Q: What does ML-r2SCAN+rVV10 with HSE06 band edges give for monolayer WSe2 on NiSi2(111) (remark: this method failed a lab check)?
A: The electron barrier is 0.94 eV.

Q: What does ML-r2SCAN give for TiAgPt4 (Pmmm)?
A: The energy of formation is -0.56 eV/atom.

Task: estimate the ML-r2SCAN result for the rhodium–phosphorus anti-site defect pair in skutterudite rhodium triphosphide (charge: 0).
Answer: energy to exchange two nearby atoms 4.69 eV

Q: What does ML-HSE06 give for the (100) surface of MgCd3S4 (P-43m) (from the bulk band edges)?
A: The ionization energy is 6.37 eV.

Q: What does ML-r2SCAN with HSE06 band edges give for the Vac<sub>Y</sub> defect in Ba<sub>2</sub>YSbO<sub>6</sub> (No. 14) (in the growth that favours it most) (remark: further charges may be stable)?
A: The formation energy with Fermi level in mid gap is -0.11 eV.

Q: What does ML-r2SCAN+rVV10 give for glassy Ge–As–Sb–S (14 at.% Ge, 9 at.% As, 13 at.% Sb and 64 at.% S) (remark: a learned potential made the glass)?
A: The formation energy is -0.20 eV/atom.

Q: What does ML-HSE06 with spin-orbit coupling where it matters, over all directions give for TaSn<sub>4</sub>RuI<sub>3</sub>Cl<sub>3</sub> (No. 2)?
A: The mean electron mass is 1.16 m_e.

Q: What does an ML model of a dielectric-dependent hybrid + SOC give for the β-Al<sub>1.5</sub>Ga<sub>0.5</sub>O<sub>3</sub>/β-Al<sub>1.25</sub>Ga<sub>0.75</sub>O<sub>3</sub> heterojunction grown on β-AlIn<sub>0.25</sub>Ga<sub>0.75</sub>O<sub>3</sub>(−201) (remark: this method failed a lab check)?
A: The electron barrier from the first layer into the second is -0.18 eV.